# Machine-learning estimates for known or invented materials (not first-principles results)

triclinic Cu₂SnGeO₅ (P1̄) by ML-r2SCAN+U+rVV10 → estimated E_g 0.55 eV
triclinic CsLa₃O₅ (P1) by ML-r2SCAN+U → estimated E_g 3.52 eV
Ac4Br2Cl5F5 (Immm) by ML-r2SCAN meta-GGA → estimated E_g 5.42 eV
Zr3Pd2PtAl3 (P-62m) by ML-r2SCAN meta-GGA → estimated E_g 0.00 eV
tetragonal RbCo₃Mn₄O₁₂ (P4/nmm) by ML-r2SCAN meta-GGA → estimated E_g 0.08 eV
rhombohedral Ra₄As₂O (R3̄m) by ML-r2SCAN+rVV10 → estimated E_g 0.98 eV
Sc2Pd6Be (Fm-3m) by ML-r2SCAN meta-GGA → estimated E_g 0.00 eV
orthorhombic KSrRhNbO₆ (Fddd) by ML-r2SCANh → estimated E_g 0.08 eV